Ba2 Be1 Ga2 Lu4 S3 Te9 (P$\bar{1}$) by ML-r²SCAN+SOC -> spin-splitting energy ΔE (VB) 0.00 meV
BaMg$_{6}$Ge$_{2}$ (barium magnesium germanide) (P4/mmm) by ML-r2SCAN -> product of resistivity and mean free path 20.4 ×10⁻¹⁶ Ω m²
hexagonal InGaO$_{3}$(0001)/trigonal MgO$_{2}$H$_{2}$(0001) interface by ML-r²SCAN+rVV10 -> interfacial dipole 0.26 eV
cubic Li(110)/cubic Co(110) interface by ML-r²SCAN+rVV10 -> contact potential difference V$_{CPD}$ -1.37 eV
Na2Ti4O9 (C2/m) by ML-HSE06 -> refractive index (RI) 1.97
ScIr$_{4}$Si$_{2}$ (scandium iridium silicide) (P4$_{2}$/mnm) by ML-r2SCAN -> Fermi-level density of states 0.458 per eV per atom
ordered SnTe$_{0.75}$Se$_{0.25}$ (Pm), (10$\bar{1}$) surface by ML-r2SCAN -> predicted forbidden gap width at the crystal surface 0.33 eV
Zr-Ni-Ga-Al compound ZrNiGaAl (Pmmm) by ML-r2SCAN -> second-order elastic constant C$_{12}$ 96 GPa